At the ML-r²SCAN+U level, FeZnP<sub>4</sub>O<sub>12</sub> (C2/c) (temperature: 300 K) shows a lattice thermal conductivity including grain-boundary scattering (100 nm grains) of 1.35 W/(m·K).
At the ML-DFT-r2SCAN level, Hf<sub>4</sub>Nd<sub>4</sub>Na<sub>5</sub>O<sub>16</sub>F (I-4) (temperature: 300 K) shows a lattice thermal conductivity including grain-boundary scattering (100 nm grains) of 1.39 W/(m·K).
According to ML-DFT-r2SCAN, Y<sub>2</sub>MgO<sub>4</sub> (Fd-3m) (temperature: 300 K) has a lattice thermal conductivity including grain-boundary scattering (100 nm grains) of 6.7 W/(m·K).
According to ML-r²SCAN+rVV10, SnOS (P3m1) (at 300 K) has a lattice thermal conductivity including grain-boundary scattering (100 nm grains) of 10.5 W/(m·K).